These notes report only estimates from a machine-learned model of what the named methods would give, not calculations or measurements. Some random noise has been added.

ML-HSE06 predicts the pair binding energy for neutral pair from neutral constituents (energy cost of separating the pair) for a Re substitutional on Al adjacent to Fe at an interstitial site in alpha-aluminum(III) oxide to be about 1.0 eV.
The table lists the ML-r2SCAN best-site segregation energy for substitutional carbon on the Si site at the boundary between Si(110) and a film of Cu (fcc) (remark: an idealized interface) as about -0.3 eV.
As for a dopant-vacancy complex of composition Zn3GeV in Si, the total association energy (energy released when the vacancy and all dopants come together, all species neutral) with ML-HSE06 comes out at about 5.80 eV.
Result for interstitial Ag next to interstitial Ni in wurtzite GaN (P63mc), ML-HSE06 level, association energy for neutral defects (> 0 is attractive): 2.36 eV.
ML-r2SCAN+rVV10 puts the relaxed film-substrate work of separation for the Ag(001)-on-Ta-terminated Ta2AlC(0001) interface carrying an amount of hydrogen equivalent to 1.27 ML (remark: this method has passed no lab check, and failed one on pairs that react) at 1.44 J/m².
For the interface between La(111) and B-terminated Ta2B(001) containing 5.2 atoms/nm² of nitrogen (remark: not checked against measurements), we find the ML-r2SCAN work of adhesion (energy per area to part the interface into relaxed surfaces, leaving the impurity where the energy is lower) to be about 1.9 J/m².
The ML-r2SCAN functional places the segregation energy (best interface site versus semiconductor bulk, negative values favour pile-up) for the Pb (fcc)/Si(111) heterointerface hosting oxygen at an interstitial site (remark: an idealized interface) at -0.4 eV.
Going by ML-r2SCAN, the dopant segregation energy (positive if the dopant prefers the semiconductor interior to every interface site) for an extra vanadium atom between lattice sites at the interface of Yb3Ge5 on SiGe(001) (remark: an idealized interface) should be -1.4 eV.
The binding energy (positive if they attract) (between neutral defects) obtained with ML-HSE06 for Fe on Si's site next to Pd on Si's site in zinc-blende SiGe (F-43m, an ordered alloy) is 0.3 eV.
ML-r2SCAN | the Ru(0001)/quartz-type GeO2(0001) interface after the addition of boron at 3.6 atoms per nm² (remark: not checked against measurements) | work of adhesion (energy per area to part the interface into relaxed surfaces, leaving the impurity where the energy is lower) | about 0.13 J/m²
Modelling P on Se's site next to Sn on Zn's site in zinc-blende ZnSe (F-43m) with ML-HSE06, one finds that the binding energy (positive if they attract) (between neutral defects) is 2.9 eV.
